Output of a DFT surrogate for real and hypothetical materials (not simulated directly):

YSi2(103) (I41/amd) on top of MnTiO3(10-14) (R-3) was studied in ML-r2SCAN+rVV10 with HSE06 band edges (remark: this method failed a lab check), where its φ_Bn equals 0.99 eV.
NbTe2(20-1) (C2/m) on top of C(111) (Fd-3m), coincidence cell 3 was studied in ML-r2SCAN+rVV10 with HSE06 band edges (remark: this method failed a lab check), where its φ_Bn equals 3.71 eV.